Estimates from a network trained on simulations for possibly hypothetical materials (not simulated directly):

We ran ML-DD-RSH-CAM on interstitial H in La2W2O9 (space group P-1) (remark: further charges may be stable) and found that its trap level E$_{t}$ − E$_{v}$ (+1/0) is 4.42 eV. We ran ML-DD-RSH-CAM on Si on Al's site in InAl3N4 (space group P-43m) (remark: further charges may be stable) and found that its trap level E$_{t}$ − E$_{v}$ (+1/0) is 4.27 eV. We ran ML-HSE on a Pt vacancy in rhombohedral PtNiO$_{3}$ (space group R$\bar{3}$, rhombohedral) (remark: further charges may be stable) and found that its trap level E$_{t}$ − E$_{v}$ (+1/0) is 0.62 eV. We ran ML-r2SCAN with HSE06 band edges on vanadium substituting for Ni in triclinic Ni$_{3}$Ta$_{7}$Li$_{4}$Ba$_{8}$O$_{40}$ (space group P$\bar{1}$, triclinic) (remark: further charges may be stable) and found that its trap level E$_{t}$ − E$_{v}$ (+1/0) is 1.69 eV. We ran ML-r2SCAN+rVV10 with HSE06 band edges on a Ga interstitial in orthorhombic Ag$_{2}$GaAlS$_{4}$ (space group Cmm2, orthorhombic) (remark: further charges may be stable) and found that its trap level E$_{t}$ − E$_{v}$ (+1/0) is 2.24 eV. When an Ag interstitial in rhombohedral NbAg$_{3}$SeO$_{3}$ (space group R3c, rhombohedral) is calculated with ML-HSE (remark: further charges may be stable), the trap level E$_{t}$ − E$_{v}$ (+1/0) is 1.92 eV. When Li substituting for Mg in trigonal ordered MgTe$_{0.5}$Se$_{0.5}$ (space group P3m1, trigonal) is calculated with ML-DD-RSH-CAM (remark: further charges may be stable), the trap level E$_{t}$ − E$_{v}$ (+1/0) is 0.22 eV. We ran ML-DD-RSH-CAM on a Se vacancy in cubic Rh$_{2}$HgSe$_{4}$ (space group Fd$\bar{3}$m, cubic) (remark: further charges may be stable) and found that its trap level E$_{t}$ − E$_{v}$ (+1/0) is 0.48 eV. When Fe substituting for Ge in tetragonal Th$_{3}$GeO$_{8}$ (space group I$\bar{4}$2m, tetragonal) is calculated with ML-r2SCAN with HSE06 band edges (remark: further charges may be stable), the trap level E$_{t}$ − E$_{v}$ (+1/0) is 1.56 eV. When Ni substituting for Ge in trigonal BaGe$_{4}$O$_{9}$ (space group P321, trigonal) is calculated with ML-r2SCAN with HSE06 band edges (remark: further charges may be stable), the trap level E$_{t}$ − E$_{v}$ (+1/0) is 1.25 eV. We ran ML-HSE on Zr on La's site in LaFeO3 (space group R-3c) (remark: further charges may be stable) and found that its trap level E$_{t}$ − E$_{v}$ (+1/0) is 3.39 eV. We ran ML-HSE on S vacancy in Sc2SSe2 (space group Immm) (remark: further charges may be stable) and found that its trap level E$_{t}$ − E$_{v}$ (+1/0) is 1.63 eV.